TaAs(001) on PbSe(111) was studied in ML-r2SCAN+rVV10 with HSE06 band edges (remark: this method failed a lab check), where its electron barrier height equals -0.35 eV. Al(100) on CaH₂(011) was studied in ML-r2SCAN+rVV10 with HSE06 band edges (remark: this method failed a lab check), where its electron barrier height equals 1.28 eV. Within ML-r2SCAN+rVV10 with HSE06 band edges, NbSb₂(001) on SrMg₂As₂(0001), coincidence cell 2 (remark: this method failed a lab check) is found to have an electron barrier height of 0.66 eV. Within ML-r2SCAN+rVV10 with HSE06 band edges, Ni₃Si(100) on SrO(100) (remark: this method failed a lab check) is found to have an electron barrier height of 1.70 eV. TaO₂(100) on AgScSe₂(101̄0) was studied in ML-r2SCAN+rVV10 with HSE06 band edges (remark: this method failed a lab check), where its electron barrier height equals 0.48 eV. Imm2 Cu2SnTe3(010) on P42/mnm SnO2(100) was studied in ML-r2SCAN+rVV10 with HSE06 band edges (remark: this method failed a lab check), where its electron barrier height equals -0.35 eV. CoSi(100) on Al₄SiC₄(101̄0) was studied in ML-r2SCAN+rVV10 with HSE06 band edges (remark: this method failed a lab check), where its electron barrier height equals 0.84 eV. Within ML-r2SCAN+rVV10 with HSE06 band edges, Co₂MnSi(110) on cubic C(100) (remark: this method failed a lab check) is found to have an electron barrier height of 4.28 eV. Within ML-r2SCAN+rVV10 with HSE06 band edges, Mg(101̄1) on BaNb₂O₆(010) (remark: this method failed a lab check) is found to have an electron barrier height of 0.16 eV. Ca(100) on cubic ZnS(110) was studied in ML-r2SCAN+rVV10 with HSE06 band edges (remark: this method failed a lab check), where its electron barrier height equals 0.98 eV. YGe(111) on ZnO(101̄0) was studied in ML-r2SCAN+rVV10 with HSE06 band edges (remark: this method failed a lab check), where its electron barrier height equals -0.14 eV. Sm(0001) on Y₂SiO₅(101̄) was studied in ML-r2SCAN+rVV10 with HSE06 band edges (remark: this method failed a lab check; 4f levels left out), where its electron barrier height equals 1.34 eV. Within ML-r2SCAN+rVV10 with HSE06 band edges, PtIn₂(110) on rhombohedral InSe(0001) (remark: this method failed a lab check) is found to have an electron barrier height of -0.16 eV. VNi₃(112) on CaGa₄O₇(201̄) was studied in ML-r2SCAN+rVV10 with HSE06 band edges (remark: this method failed a lab check), where its electron barrier height equals 0.88 eV. Au(110) on CaSe(100) was studied in ML-r2SCAN+rVV10 with HSE06 band edges (remark: this method failed a lab check), where its electron barrier height equals 1.24 eV. Within ML-r2SCAN+rVV10 with HSE06 band edges, I4/mmm WSi2(001) on Pm-3m SrTiO3(100) (remark: this method failed a lab check) is found to have an electron barrier height of 0.26 eV.